Values estimated by a neural network for possibly hypothetical materials:

Rb2MoBr6 (space group Fm-3m)
functional: ML-r²SCAN+U
formation energy per atom: -1.3 eV per atom

InCu4N (space group #65)
functional: ML-DFT (r2SCAN)
formation energy per atom: 0.1 eV per atom

Mo3Al2C(100) deposited on LaRh2(111)
functional: ML-r²SCAN+rVV10
remark: this method failed a lab check
separation work: 3.8 J/m2

PtGa3 (space group #194), (10-10) face
functional: ML-RPBE
RPBE adsorption energy of O: 0.2 eV

Cd3Mg17O20 (space group #25), temperature: 300
functional: ML-DFT (r2SCAN)
isotropic average of the lattice thermal conductivity tensor at 300 K without isotopic disorder (phonon Boltzmann equation, r2SCAN meta-GGA): 12 W m⁻¹ K⁻¹

cadmium ferrite (CdFe2O4) (space group #62), (111) face
functional: ML-DFT (r2SCAN)
surface energy γ: 1.2 J/m2

niobium oxytrifluoride (NbOF3) (space group #2), (010) face, from the bulk band edges
functional: ML-hybrid DFT (HSE06)
VBM depth below vacuum: 10.7 eV

Fm-3m CaSe(100) on Fm-3m CaS(100)
functional: ML-r²SCAN+rVV10 with HSE06 band edges
ΔE_v (CaSe relative to CaS): 0.6 eV

Cu2Ti2SiO8 (space group #12)
functional: ML-r²SCAN+U
shear modulus: 61 GPa

SrCu2GeS4 (space group #31), La_Cu
functional: ML-hybrid DFT (HSE06)
remark: further charges may be stable
ε(0/1-) − E_v: 1.9 eV

La2TbSi6 (space group C2/m)
functional: ML-optB86b-vdW
remark: 4f levels left out
estimated E_g: 0.0 eV

NbRu (space group #65), (101) face
functional: ML-DFT (r2SCAN)
surface energy γ: 2.2 J/m2

NiPd4Au2 (space group Cmmm), (041) surface
functional: ML-BEEF-vdW, on RPBE's structures
H adsorption energy (BEEF-vdW): -0.3 eV

P21/m ZrS3(001) on F-43m ZnTe(100)
functional: ML-r²SCAN+rVV10 with HSE06 band edges
ΔE_v (ZrS3 relative to ZnTe): -1.9 eV

Mo3Ge on AlGaN2(10-10)
functional: ML-r²SCAN with HSE06 band edges
remark: this method failed a lab check
n-type barrier height: 1.8 eV

Xe(110)/AlP(110) heterojunction
functional: ML-r²SCAN+rVV10 with HSE06 band edges
ΔE_v (Xe relative to AlP): -2.0 eV

BaGeS3 (space group Cmmm)
functional: ML-r²SCAN+rVV10
effective mass of electrons: 0.6 m₀

Pt(001) on BaO(110) (rock salt structure)
functional: ML-r²SCAN+rVV10 with HSE06 band edges
n-type barrier height: 1.3 eV

LiFeH4P4O14 (space group #2)
functional: ML-r²SCAN+U+rVV10 and HSE06
static dielectric constant κ: 6.2

Si12H20CoN6O8S2 (space group #12)
functional: ML-hybrid DFT (HSE06)
estimated E_g: 3.8 eV

rhombohedral GeTe(11-20) deposited on WS2(0001)
functional: ML-r²SCAN+rVV10
remark: this method failed a lab check
separation work: 0.3 J/m2

Ca2SmSi2As4S14 (space group C2/m)
functional: ML-DFT (r2SCAN)
formation energy per atom: -0.9 eV per atom

PtRh2H2 (space group Ibam)
functional: ML-hybrid DFT (HSE06)
estimated E_g: 0.0 eV

Ca3Sc2O6 (space group I4/mmm), S on O's site
functional: ML-hybrid DFT (HSE06)
remark: further charges may be stable
ε(1+/0) − E_v: 0.8 eV

LaCr2CoSb2P (space group #63), (100) face
functional: ML-r²SCAN+rVV10
work function Φ: 4.2 eV

melt-quenched amorphous Ag19Te72Se9 (at.%)
functional: ML-r²SCAN+rVV10
remark: a learned potential made the glass
formation energy: 0.1 eV per atom

La3Te2Mg (space group #164)
functional: ML-DFT (r2SCAN)
estimated E_g: 0.0 eV

Ho2P2Se6 (space group #15)
functional: ML-r²SCAN+rVV10
effective mass of electrons: 0.7 m₀

Be4Al5Fe3O16 (space group #31)
functional: ML-r²SCAN+U
estimated E_g: 2.4 eV

BaThN2 (space group #194)
functional: ML-DFT-PBEsol
K_0: 116 GPa

Cs3Co2F9 (space group #15)
functional: ML-r²SCAN+U
estimated E_g: 2.5 eV

Sr2AsSbO6 (space group #12), v_Sb^{0}, Sb-rich limit
functional: ML-r²SCAN+U
defect formation enthalpy ΔH_f: 2.3 eV